Predictions of a model fitted to DFT for materials that may not exist (not calculations)

Crystal  Space group  Theory  ωp [eV]
TaInNi2  P4/mmm  ML-r²SCAN  4.86
Hf2Sc6GaBiN5  Cc  ML-r²SCAN  2.91